# A fitted model's guesses for known or invented materials (not simulated directly)

[ML-r²SCAN] HfRu6Ge3N (P-6m2): reflectance (633 nm) = 56 %
[ML-r²SCAN] Fr2Cs3Rb3GeF12 (P1): strongest infrared line = 458 cm-1